These calculated values have been blurred a little, so none is exact

Crystal, Symmetry, System, Theory, Remark, Result
α-quartz silica, "P3221, no. 154", C_O–B_Si, approximate HSE06 hybrid DFT, -, transition level above valence band (0/-1) 5.06 eV
hafnium silicate, "I41/amd, no. 141", Ti_Hf–N_O, approximate HSE06 hybrid DFT, N_O–Ti_Hf(+5) may not be converged; N_O–Ti_Hf(+4) may not be converged; the host may rearrange around N_O–Ti_Hf(+4); the host may rearrange around N_O–Ti_Hf(+5), transition level above valence band (+5/+4) 0.75 eV
rhombohedral perovskite lanthanum aluminate, -, V_O–N_O, approximate HSE06 hybrid DFT, -, transition level above valence band (+1/0) 3.66 eV
cubic yttrium oxide, "Ia-3, no. 206", O_i–Si_Y, approximate HSE06 hybrid DFT, -, transition level above valence band (-1/-3) 5.13 eV
rutile GeO2, P42/mnm, N on O's site next to a vacancy of O, approximate HSE06 hybrid DFT, -, transition level above valence band (+2/+1) 1.48 eV
α-alumina, "R-3c, no. 167", Zr_Al–La_Al, approximate HSE06 hybrid DFT, -, transition level above valence band (+1/0) 6.55 eV
diamond cubic Si, Fd-3m, Sb on Si's site next to a vacancy of Si, approximate HSE06 hybrid DFT, at or just beyond a band edge in HSE06, transition level above valence band (+2/+1) -0.77 eV
gallium nitride, -, C_N–C_N, approximate HSE06 hybrid DFT, C_N–C_N(+4) may not be converged; the host may rearrange around C_N–C_N(+4), transition level above valence band (+4/+2) 0.66 eV